Surrogate-model predictions

F on O's site next to interstitial O in monoclinic ZrO2 (P21/c) was studied in ML-predicted HSE06, where its pair binding energy for (F_O-O_i)^{+2} formed from F_O^{+1} + O_i^{+1} (> 0 is attractive) equals -0.15 eV.
Hf on O's site next to Si on Hf's site in monoclinic HfO2 (P21/c) was studied in ML-estimated HSE06, where its pair binding energy for (Hf_O-Si_Hf)^{+2} formed from Hf_O^{+2} + Si_Hf^{0} (> 0 is attractive) equals 3.29 eV.
A defect pair of carbon substituting for silicon and the vanadium interstitial in β-Si3N4 (#176) was studied in surrogate HSE06 (remark: shallow levels aren't counted), where its trap level E_t − E_v (0/+1) equals 2.85 eV.
Within estimated r²SCAN, the chlorine–vacancy pair moving on the nitrogen sublattice in AlN (singly negative) is found to have a migration barrier of 4.83 eV.
Within ML-r²SCAN, Ga migration by the vacancy mechanism in GeO2 (P42/mnm) (rutile, on O's site, paired with a vacancy of O, charge +1) is found to have a migration barrier of 3.17 eV.
The Ga_Sn-Mn_i complex in rutile SnO2 (#136) was studied in ML-estimated HSE06 (remark: shallow levels aren't counted), where its trap level E_t − E_v (0/+1) equals 2.65 eV.
Within ML-estimated HSE06, the C_Te-H_i complex in ZnTe is found to have a pair binding energy for (C_Te-H_i)^{-3} formed from C_Te^{-2} + H_i^{-1} (> 0 is attractive) of -0.08 eV.
The As_C-Be_i complex in C (#227) was studied in ML-predicted HSE06 (remark: shallow levels aren't counted), where its trap level E_t − E_v (+1/+2) equals 2.03 eV.
Within ML-r²SCAN, C_i diffusion in α-quartz SiO2 (doubly negative) is found to have a migration barrier of 2.04 eV.
Within surrogate HSE06, N on Si's site next to interstitial Na in 4H-SiC (P63mc) is found to have a pair binding energy for neutral pair from neutral constituents (> 0 is attractive) of 2.15 eV.
Within ML-r²SCAN, H_i diffusion in tetragonal SnO (singly negative) is found to have a migration barrier of 0.54 eV.
The Be_i-Cr_i complex in GaP was studied in ML-estimated HSE06, where its pair binding energy for (Be_i-Cr_i)^{+1} formed from Be_i^{0} + Cr_i^{+1} (> 0 is attractive) equals 0.87 eV.
The Cu_Hf-V_Zr complex in ordered Hf0.5Zr0.5O2 (#7) (ordered alloy) was studied in ML-HSE06 (remark: shallow levels aren't counted), where its trap level E_t − E_v (-4/-3) equals 2.22 eV.
Within surrogate HSE06, the S_O-F_i complex in rhombohedral AlLaO3 is found to have a pair binding energy for neutral pair from neutral constituents (> 0 is attractive) of 0.89 eV.
Within surrogate HSE06, the Ba_Ce-Ni_i complex in cubic CeO2 (remark: shallow levels aren't counted) is found to have a trap level E_t − E_v (+1/+2) of 1.08 eV.
The Ba_Ga-F_O complex in β-Ga2O3 was studied in surrogate HSE06 (remark: shallow levels aren't counted), where its trap level E_t − E_v (0/+1) equals 0.91 eV.